These calculated values have been blurred a little, so none is exact.

The table lists the approximate r2SCAN E_bind (energy cost of separating the pair) for Ge_Si× + Pt_Si′ -> (Ge_Si-Pt_Si)′ for a substitutional Ge atom neighboring a substitutional Pt atom in diamond cubic elemental silicon (Fd-3m) as 0.0 eV.
Within the approximate PBE0 approximation, the E_bind (energy cost of separating the pair) for Al_Ga× + V_Ga× -> (Al_Ga-V_Ga)× for an Al-on-Ga substitution neighboring a Ga monovacancy in indium gallium zinc oxide (InGaZnO₄) (P2/m, an ordered alloy) (remark: the host may rearrange around Al_Ga–v_Ga(0); Al_Ga–v_Ga can rearrange into a lower defect; the host may rearrange around v_Ga(0); v_Ga can rearrange into a lower defect) takes the value 0.11 eV.
Going by approximate HSE06, the E_bind (energy cost of separating the pair) for Li_Ga′ + Sn_Ga• -> (Li_Ga-Sn_Ga)× for a Li-on-Ga substitution neighboring a Sn-on-Ga substitution in beta-gallium sesquioxide (C2/m) should be 0.55 eV.
For the E_bind (energy cost of separating the pair) for V_B′′ + V_N× -> (V_B-V_N)′′ of a boron–nitrogen divacancy in hexagonal boron nitride (remark: the host may rearrange around v_B–v_N(-2); v_B can rearrange into a lower defect), approximate r2SCAN yields 5.1 eV.
Q: What is the approximate HSE06 E_bind (energy cost of separating the pair) for N_O•• + Zr_Sc• -> (N_O-Zr_Sc)••• for N on O's site next to Zr on Sc's site in cubic Sc2O3 (Ia-3)? A: about -0.61 eV.
Property: E_bind (energy cost of separating the pair) for C_O× + Sn_Si× -> (C_O-Sn_Si)×; system: a C-on-O substitution neighboring a Sn-on-Si substitution in low quartz (silicon(IV) oxide); approximate HSE06 value: 0.8 eV.
With the approximate HSE06 functional, the E_bind (energy cost of separating the pair) for n-type limit, E_F = E_c for F on O's site next to F on O's site in alpha-quartz GeO2 (P3121) works out to about -0.65 eV.
Property: E_bind (energy cost of separating the pair) for C_O•••••• + Ca_Hf′′ -> (C_O-Ca_Hf)••••; system: a C-on-O substitution neighboring a Ca-on-Hf substitution in monoclinic hafnium(IV) oxide (P2₁/c) (remark: the host may rearrange around C_O–Ca_Hf(+4); the host may rearrange around C_O(+6); C_O(+6) may not be converged); approximate PBE0 value: about 3.64 eV.
With exchange and correlation described by approximate HSE06, the E_bind (energy cost of separating the pair) for Ga_Si′ + V_Si× -> (Ga_Si-V_Si)′ for a Ga-on-Si substitution neighboring a Si monovacancy in 4H-carborundum (remark: Ga_Si–v_Si(-1) can rearrange into a lower defect; Ga_Si–v_Si can rearrange into a lower defect; v_Si can rearrange into a lower defect) is -0.1 eV.
Estimated E_bind (energy cost of separating the pair) for Mg_Sc′ + Mg_Sc′ -> (Mg_Sc-Mg_Sc)′′ for a Mg-on-Sc substitution neighboring a Mg-on-Sc substitution in bixbyite scandium sesquioxide (approximate HSE06): -0.4 eV.
In approximate r2SCAN, the E_bind (energy cost of separating the pair) for Ta_Zr• + Hᵢ• -> (Ta_Zr-Hᵢ)•• associated with Ta on Zr's site next to interstitial H in monoclinic ZrO2 (P21/c) is 0.1 eV.
If you need the E_bind (energy cost of separating the pair) for Mo_In•• + N_O′ -> (Mo_In-N_O)• for a Mo-on-In substitution neighboring a N-on-O substitution in bixbyite diindium trioxide, approximate r2SCAN gives about 1.8 eV.
Applied to a Si-on-Hf substitution neighboring an Y-on-Hf substitution in ferroelectric orthorhombic hafnium(IV) oxide, approximate r2SCAN gives the E_bind (energy cost of separating the pair) for Si_Hf• + Y_Hf′ -> (Si_Hf-Y_Hf)× as 0.62 eV.
Turning to Sn on In's site next to interstitial H in InGaZnO4 (P2/m, an ordered alloy), the approximate HSE06 E_bind (energy cost of separating the pair) for p-type limit, E_F = E_v amounts to -0.2 eV.
Note on an oxygen–silicon divacancy in zircon-type ZrSiO₄ (remark: the host may rearrange around v_O–v_Si(+1); v_O–v_Si can rearrange into a lower defect; the host may rearrange around v_Si(-1); v_Si can rearrange into a lower defect): E_bind (energy cost of separating the pair) for V_O•• + V_Si′ -> (V_O-V_Si)• with approximate PBE0 is about 4.49 eV.
